ML-r2SCAN+rVV10 predicts that KBeS$_3$ (P1) has a m$_h$* of 2.0 mₑ.

ML-DFT (r2SCAN) predicts that a single Ga ↔ Be site swap in LaBeCrGa$_2$Ru$_5$ (C2) (charge: 0) has a formation energy of a pair of neighbouring anti-site defects of 0.0 eV.